Estimates, from a fitted model

# ML-estimated enthalpy of formation [eV/atom]
Mo7Ti, -0.10
EuBa4B3O10, -3.17
Rh2Zr, -0.68
LaGaBr6, -1.68
magnesium methanide, -0.06
Cu2S3, -0.20
Sm4Gd, -0.05
C2/m Zn2C(NBr)2, -0.49